antifluorite lithium oxide (111) covered by orthorhombic cobalt digermanide (110) was studied in ML-r²SCAN+rVV10 with HSE06 band edges (remark: this method failed a lab check), where its Schottky barrier Φn equals 4.15 eV.

tetragonal La₂Pd₂O₅(110) covered by monoclinic Ni₅Ge₃(001) was studied in ML-r²SCAN+rVV10 with HSE06 band edges (remark: this method failed a lab check), where its Schottky barrier Φn equals 0.90 eV.

cubic cesium fluoride (100) covered by CsCl-type SmRh(100), lattice match 2 was studied in ML-r²SCAN+rVV10 with HSE06 band edges (remark: this method failed a lab check; 4f levels left out), where its Schottky barrier Φn equals 1.52 eV.

orthorhombic strontium zinc oxide (101) covered by bcc niobium(111) was studied in ML-r²SCAN+rVV10 with HSE06 band edges (remark: this method failed a lab check), where its Schottky barrier Φn equals 0.41 eV.

Pm-3m PrMg(110) on Pbca HfO2(011) was studied in ML-r²SCAN+rVV10 with HSE06 band edges (remark: this method failed a lab check; 4f levels left out), where its Schottky barrier Φn equals 1.19 eV.

Pm-3m YPt3(100) on F-43m ZnS(110) was studied in ML-r²SCAN+rVV10 with HSE06 band edges (remark: this method failed a lab check), where its Schottky barrier Φn equals 1.50 eV.

Within ML-r²SCAN+rVV10 with HSE06 band edges, Pnma IrSi(101) on I4/mmm Bi2O2Se(112), fit 2 (remark: this method failed a lab check) is found to have a Schottky barrier Φn of -0.48 eV.

Within ML-r²SCAN+rVV10 with HSE06 band edges, rhombohedral thallium(I) oxide (0001) covered by orthorhombic hafnium monosilicide (110) (remark: this method failed a lab check) is found to have a Schottky barrier Φn of -0.21 eV.

Within ML-r²SCAN+rVV10 with HSE06 band edges, cubic strontium titanate (110) covered by cubic HfW₂(100) (remark: this method failed a lab check) is found to have a Schottky barrier Φn of 0.13 eV.

C2/m TaAs2(100) on R-3m YOF(0001) was studied in ML-r²SCAN+rVV10 with HSE06 band edges (remark: this method failed a lab check), where its Schottky barrier Φn equals 2.94 eV.

Within ML-r²SCAN+rVV10 with HSE06 band edges, trigonal tellurium(101̄0) covered by monoclinic niobium diantimonide (201̄) (remark: this method failed a lab check) is found to have a Schottky barrier Φn of 0.43 eV.

Within ML-r²SCAN+rVV10 with HSE06 band edges, aragonite-type neodymium orthoborate (100) covered by hexagonal rhenium(0001) (remark: this method failed a lab check; 4f levels left out) is found to have a Schottky barrier Φn of 2.65 eV.

Within ML-r²SCAN+rVV10 with HSE06 band edges, orthorhombic calcium chloride (010) covered by bcc potassium(111) (remark: this method failed a lab check) is found to have a Schottky barrier Φn of 1.06 eV.

hexagonal Ba₄Ta₂O₉(0001) covered by hexagonal zirconium diboride (101̄1) was studied in ML-r²SCAN+rVV10 with HSE06 band edges (remark: this method failed a lab check), where its Schottky barrier Φn equals 4.33 eV.

tetragonal zinc gallium selenide (100) covered by orthorhombic SrSn(111) was studied in ML-r²SCAN+rVV10 with HSE06 band edges (remark: this method failed a lab check), where its Schottky barrier Φn equals 0.76 eV.

Within ML-r²SCAN+rVV10 with HSE06 band edges, wurtz-stannite Cu₂MgSiS₄(110) covered by delafossite PtCoO₂(0001) (remark: this method failed a lab check) is found to have a Schottky barrier Φn of 1.78 eV.

Within ML-r²SCAN+rVV10 with HSE06 band edges, trigonal germanium dioxide (101̄1) covered by fcc platinum(110) (remark: this method failed a lab check) is found to have a Schottky barrier Φn of 1.89 eV.

Within ML-r²SCAN+rVV10 with HSE06 band edges, Cmcm ScGe2(010) on P42/mnm MgF2(110) (remark: this method failed a lab check) is found to have a Schottky barrier Φn of 1.83 eV.

spinel zinc chromite (100) covered by hexagonal tantalum diboride (0001) was studied in ML-r²SCAN+rVV10 with HSE06 band edges (remark: this method failed a lab check), where its Schottky barrier Φn equals 2.08 eV.

Within ML-r²SCAN+rVV10 with HSE06 band edges, zinc-blende beryllium telluride (110) covered by MAX-phase Zr₂InN(0001) (remark: this method failed a lab check) is found to have a Schottky barrier Φn of 0.89 eV.

Within ML-r²SCAN+rVV10 with HSE06 band edges, CsCl-type thallium chloride (100) covered by δ-NbN(100) (remark: this method failed a lab check) is found to have a Schottky barrier Φn of -0.16 eV.

Within ML-r²SCAN+rVV10 with HSE06 band edges, trigonal bismuth phosphate (101̄0) covered by MAX-phase Ti₂GaN(0001) (remark: this method failed a lab check) is found to have a Schottky barrier Φn of 1.99 eV.

rhombohedral aluminum fluoride (0001) covered by tetragonal pentatungsten trisilicide (101) was studied in ML-r²SCAN+rVV10 with HSE06 band edges (remark: this method failed a lab check), where its Schottky barrier Φn equals 3.51 eV.

Fm-3m ThP(100) on I41/amd NbBO4(100) was studied in ML-r²SCAN+rVV10 with HSE06 band edges (remark: this method failed a lab check), where its Schottky barrier Φn equals 0.47 eV.

P63/mmc Tm(0001) on P63/mmc Sc2O2S(0001) was studied in ML-r²SCAN+rVV10 with HSE06 band edges (remark: this method failed a lab check; 4f levels left out), where its Schottky barrier Φn equals 0.40 eV.

tetragonal barium trisulfide (100) covered by L12 HfIr₃(100) was studied in ML-r²SCAN+rVV10 with HSE06 band edges (remark: this method failed a lab check), where its Schottky barrier Φn equals 1.58 eV.

Within ML-r²SCAN+rVV10 with HSE06 band edges, P-3m1 PtSe2(0001) on Fm-3m NaBr(100) (remark: this method failed a lab check) is found to have a Schottky barrier Φn of 3.26 eV.

Within ML-r²SCAN+rVV10 with HSE06 band edges, R-3m Bi(0001) on P-3m1 BaMg2As2(0001) (remark: this method failed a lab check) is found to have a Schottky barrier Φn of 1.06 eV.

Within ML-r²SCAN+rVV10 with HSE06 band edges, cubic carbon(111) covered by bcc niobium(110) (remark: this method failed a lab check) is found to have a Schottky barrier Φn of 4.26 eV.

cubic rubidium hexachlorotellurate (110) covered by cubic Ir₃Ge₇(100) was studied in ML-r²SCAN+rVV10 with HSE06 band edges (remark: this method failed a lab check), where its Schottky barrier Φn equals 0.73 eV.

Within ML-r²SCAN+rVV10 with HSE06 band edges, monoclinic Ga₄GeO₈(201̄) covered by cubic iron(110) (remark: this method failed a lab check) is found to have a Schottky barrier Φn of 0.40 eV.

rhombohedral Y₆WO₁₂(011̄2) covered by titanium disilicide (010) (Fddd) was studied in ML-r²SCAN+rVV10 with HSE06 band edges (remark: this method failed a lab check), where its Schottky barrier Φn equals 0.64 eV.